Estimates for ideal, clean interfaces

When Pm-3m HfRu(110) on F-43m Li2AgSb(110) is calculated with surrogate r2SCAN+rVV10 (remark: this method failed a lab check: work of separation), the W_sep is 2.53 J/m2.

We ran surrogate r2SCAN+rVV10 on Ta3N5(011) with a V(110) overlayer (remark: this method failed its lab check) and found that its W_sep is 3.61 J/m2.

We ran surrogate r2SCAN+rVV10 on a BaMoO3(100) (Pm-3m)/Ta2C(0001) (P-3m1) stack and found that its W_sep is 3.58 J/m2.

When a TaS2(0001) (P63/mmc)/W(110) (Pm-3n) stack is calculated with surrogate r2SCAN+rVV10, the W_sep is 2.47 J/m2.